Output of a DFT surrogate for real and hypothetical materials.

ML-r²SCAN run on tetragonal La₂AlFeAs₄O₁₆ [#82] (remark: without LO-TO splitting) finished: highest zone-center phonon frequency = 913 cm⁻¹